Estimated by a model fitted to DFT

formula	space group	case	theory	remark	result
ordered Hf0.5Zr0.5O2	Pc, No. 7	substitutional Sr on the Zr site next to substitutional Ta on the Hf site, ordered alloy structure	estimated HSE06	shallow levels aren't counted	transition level above valence band (+2/+1) 0.51 eV
monoclinic ZrO2	-	substitutional Cd on the Zr site next to a Ni interstitial defect	surrogate HSE06	-	binding energy (positive if they attract) (Fermi level at mid-gap) 1.07 eV
zinc-blende ZnSe	F-43m	Ni on Zn's site next to a vacancy of Se	ML-predicted HSE06	-	binding energy (positive if they attract) (Ni_Zn(0) + v_Se(+2) → Ni_Zn–v_Se(+2)) 0.33 eV
4H-SiC	P63mc, No. 186	substitutional F on the C site next to interstitial C	ML-estimated HSE06	shallow levels aren't counted	transition level above valence band (0/-1) 2.63 eV
ZnTe	-	Al diffusing interstitially, q=+3	estimated r²SCAN	-	migration barrier 1.19 eV
hexagonal La2O3	-	substitutional In on the La site next to interstitial O	ML-HSE06	shallow levels aren't counted	transition level above valence band (0/-2) 2.1 eV
alpha-quartz SiO2	P3221	S on O's site next to Zn on Si's site	ML-estimated HSE06	shallow levels aren't counted	transition level above valence band (+1/0) 2.26 eV
cubic Sc2O3	Ia-3	S on O's site next to a vacancy of O	estimated HSE06	-	binding energy (positive if they attract) (S_O(+4) + v_O(+2) → S_O–v_O(+6)) -1.52 eV
rhombohedral perovskite AlLaO3	-	substitutional Ti on the La site next to a Na interstitial defect	estimated HSE06	-	binding energy (positive if they attract) (Ti_La(+1) + Na_i(+1) → Ti_La–Na_i(+2)) 0.31 eV
wurtzite GaN	P63mc	Hf on Ga's site next to interstitial N	ML-HSE06	-	binding energy (positive if they attract) (between neutral defects) 2.07 eV
tetragonal TiSrO3	-	substitutional C on the Sr site next to substitutional Sb on the Sr site	ML-predicted HSE06	shallow levels aren't counted	transition level above valence band (+3/+1) 2.28 eV
tetragonal rutile SnO2	-	substitutional P on the Sn site next to substitutional S on the O site	ML-HSE06	-	binding energy (positive if they attract) (between neutral defects) 0.56 eV
MgO	-	Cl–vacancy pair moving on the O sublattice, q=+3	surrogate HSE06	-	migration barrier 2.35 eV
fluorite-type CaF2	-	Ta diffusing interstitially, q=+3	ML-predicted r²SCAN	-	migration barrier 2.36 eV
diamond-cubic Ge	Fd-3m	interstitial K next to interstitial O	surrogate HSE06	-	binding energy (positive if they attract) (K_i(+1) + O_i(0) → K_i–O_i(+1)) 0.39 eV
AlAs	F-43m	Sb migration by the interstitial mechanism, zinc-blende, charge +1	surrogate r²SCAN	-	migration barrier 0.88 eV
CdTe	-	Ru diffusing interstitially, q=+4	ML-r²SCAN	-	migration barrier 1.22 eV
argutite (GeO2)	-	substitutional Te on the O site next to a Co interstitial defect	ML-estimated HSE06	-	binding energy (positive if they attract) (Fermi level at the valence band's top) -1.99 eV
BN	F-43m, No. 216	substitutional La on the B site next to the B vacancy	ML-estimated HSE06	-	binding energy (positive if they attract) (between neutral defects) 2.91 eV
garnet Al5Y3O12	-	Nb diffusing interstitially, q=+2	estimated r²SCAN	-	migration barrier 1.26 eV
β-Si3N4	P63/m	Ca on Si's site next to O on N's site	estimated HSE06	-	binding energy (positive if they attract) (Ca_Si(-2) + O_N(+1) → Ca_Si–O_N(-1)) 2.88 eV
anatase TiO2	-	Ru diffusing interstitially, q=+3	ML-HSE06	-	migration barrier 1.49 eV
β-Ga2O3	-	P–vacancy pair moving on the O sublattice, q=+1	estimated HSE06	-	migration barrier 2.52 eV
sapphire (Al2O3)	-	substitutional La on the Al site next to substitutional Sc on the Al site	ML-estimated HSE06	shallow levels aren't counted	transition level above valence band (+1/0) 0.94 eV